Values estimated by a neural network for possibly hypothetical materials:

[ML-r2SCAN meta-GGA] AlZnY in Imm2, orthorhombic: stiffness matrix element C13 = 43 GPa
[ML-r2SCAN meta-GGA] BaPdGa2Si2 in P-3m1: stiffness matrix element C13 = 41 GPa
[ML-r2SCAN meta-GGA] Ta4Ir2Co in C2/m, monoclinic: stiffness matrix element C13 = 184 GPa
[ML-r2SCAN meta-GGA] Th2N2Te in P-3m1, trigonal: stiffness matrix element C13 = 70 GPa
[ML-r2SCAN meta-GGA] ZnIr3Si7 in R-3c: stiffness matrix element C13 = 115 GPa
[ML-r2SCAN meta-GGA] Ga2YSi3As8 in I4/mmm, tetragonal: stiffness matrix element C13 = 39 GPa
[ML-r2SCAN meta-GGA] Cu3Ga2SrSi3 in P-3m1, trigonal: stiffness matrix element C13 = 43 GPa
[ML-r2SCAN meta-GGA] BiLaS3 in P21/c, monoclinic: stiffness matrix element C13 = 36 GPa
[ML-r2SCAN meta-GGA] Ti19N20 in P4/mmm, tetragonal: stiffness matrix element C13 = 143 GPa
[ML-r2SCAN meta-GGA] Zn2Rh3Pt3 in Pmmm, orthorhombic: stiffness matrix element C13 = 196 GPa
[ML-r2SCAN meta-GGA] Zn3Ni4Ta in P4/mmm, tetragonal: stiffness matrix element C13 = 170 GPa
[ML-r2SCAN meta-GGA] Bi15Y2La in P-1, triclinic: stiffness matrix element C13 = 34 GPa